Estimates, from a fitted model

ML-estimated electrical resistivity [μΩ-cm]:
EuNb₁₂B₆ (europium niobium boride), 44.8
intermetallic Mn₃Ga₅, 138
Rb0.6Na0.4, 22.5
intermetallic LuGa₃Pd₂, 35.5
intermetallic YGa₃, 18.7
intermetallic CeSn₇Pt₂ (I4/mmm), 54
intermetallic Ba₀.₉Pr₀.₁, 83
GdRh3C0.9Ge0.1, 172